Estimates for ideal, clean interfaces

{"compound": "orthorhombic perovskite BaTiO3 (010) on SrMoO4 (001)", "method": "ML-r2SCAN+rVV10", "work of separation [J/m²]": 0.92}
{"compound": "BeF2 (10-11) on BaMg2P2 (0001)", "method": "ML-r2SCAN+rVV10", "work of separation [J/m²]": 0.87}
{"compound": "film of Ir (001) on TiO2 (001) (brookite type)", "method": "ML-r2SCAN+rVV10", "remark": "this method failed a lab check: a work of adhesion's change between two substrates", "work of separation [J/m²]": 1.41}
{"compound": "Cr2AlC (10-10) on ZnSb (010)", "method": "ML-r2SCAN+rVV10", "remark": "this method failed a lab check: work of separation", "work of separation [J/m²]": 1.15}
{"compound": "LiPb (10-11) on La2O2Te (103)", "method": "ML-r2SCAN+rVV10", "remark": "this method failed a lab check: work of separation", "work of separation [J/m²]": 0.86}
{"compound": "InP (111)B on Li2Se (111)", "method": "ML-r2SCAN+rVV10", "work of separation [J/m²]": 0.69}
{"compound": "Cmcm CaTi2O4(010) on Fm-3m ScN(100)", "method": "ML-r2SCAN+rVV10", "remark": "this method failed a lab check: work of separation", "work of separation [J/m²]": 1.99}
{"compound": "Pmn21 Cu2ZnSiS4(010) on P-3m1 SnS2(0001)", "method": "ML-r2SCAN+rVV10", "work of separation [J/m²]": 0.37}
{"compound": "Ba2HfS4 (001) on BP (110)", "method": "ML-r2SCAN+rVV10", "work of separation [J/m²]": 0.51}
{"compound": "RhTe (10-10) on P2O5 (100)", "method": "ML-r2SCAN+rVV10", "remark": "this method failed a lab check: work of separation", "work of separation [J/m²]": 0.17}
{"compound": "RuAl (110) on MoO3 (100)", "method": "ML-r2SCAN+rVV10", "remark": "this method failed a lab check: work of separation", "work of separation [J/m²]": 1.51}
{"compound": "LaSn3 (111) on PtSe2 (0001)", "method": "ML-r2SCAN+rVV10", "work of separation [J/m²]": 0.77}
{"compound": "P213 CoSi(100) on P63/mmc AuSn(10-11)", "method": "ML-r2SCAN+rVV10", "work of separation [J/m²]": 2.01}
{"compound": "BeTe (110) on NaTmS2 (10-14)", "method": "ML-r2SCAN+rVV10", "work of separation [J/m²]": 0.4}
{"compound": "Zn (0001) on As2Te3 (001)", "method": "ML-r2SCAN+rVV10", "remark": "this method failed a lab check: work of separation", "work of separation [J/m²]": 0.54}
{"compound": "NiSb (10-11) on Ba2NF (10-14)", "method": "ML-r2SCAN+rVV10", "remark": "this method failed a lab check: work of separation", "work of separation [J/m²]": 1.61}
{"compound": "Sn (100) on ZnO (0001)A", "method": "ML-r2SCAN+rVV10", "remark": "this method failed a lab check: work of separation", "work of separation [J/m²]": 1.75}
{"compound": "SrPd5 (11-21) on ThIr5 (11-21)", "method": "ML-r2SCAN+rVV10", "work of separation [J/m²]": 4.24}
{"compound": "ZrIr3 (111) on FeNi3 (111)", "method": "ML-r2SCAN+rVV10", "work of separation [J/m²]": 4.47}
{"compound": "film of Pb (001) on V-terminated cubic perovskite-structured SrVO3 (001)", "method": "ML-r2SCAN+rVV10", "remark": "this method has passed no lab check, and failed one on pairs that react", "work of separation [J/m²]": 0.59}
{"compound": "P4/nmm BaHBr(001) on P42/mnm ZnSb2O6(100)", "method": "ML-r2SCAN+rVV10", "work of separation [J/m²]": 0.78}
{"compound": "Fe4N (110) on NiSi2 (111)", "method": "ML-r2SCAN+rVV10", "work of separation [J/m²]": 3.43}
{"compound": "MgAg (110) on HfTe2 (0001)", "method": "ML-r2SCAN+rVV10", "work of separation [J/m²]": 0.78}
{"compound": "tetragonal BaTiO3 (110) on InS (101)", "method": "ML-r2SCAN+rVV10", "work of separation [J/m²]": 0.67}
{"compound": "P4/mmm PdHg(110) on P-6m2 MoP(10-10)", "method": "ML-r2SCAN+rVV10", "work of separation [J/m²]": 2}
{"compound": "Cu2HgSiTe4 (001) on Ba2CaWO6 (001)", "method": "ML-r2SCAN+rVV10", "work of separation [J/m²]": 1.02}
{"compound": "Ag (111) on YNiBi (110)", "method": "ML-r2SCAN+rVV10", "remark": "this method failed a lab check: work of separation", "work of separation [J/m²]": 1.69}
{"compound": "LaCuO3 (11-20) on V6Si5 (011)", "method": "ML-r2SCAN+rVV10", "work of separation [J/m²]": 3.64}
{"compound": "IrO2 (110) on WB (001)", "method": "ML-r2SCAN+rVV10", "work of separation [J/m²]": 2.88}
{"compound": "SrTl (100) on Hf3Te2 (001)", "method": "ML-r2SCAN+rVV10", "work of separation [J/m²]": 1.01}
{"compound": "Pt(111) on Si-ended Mo3Si(110) (A15 structure)", "method": "ML-r2SCAN+rVV10", "remark": "this method has passed no lab check, and failed one on pairs that react", "work of separation [J/m²]": 4.63}
{"compound": "Li2S (110) on RbTmS2 (0001)", "method": "ML-r2SCAN+rVV10", "work of separation [J/m²]": 0.2}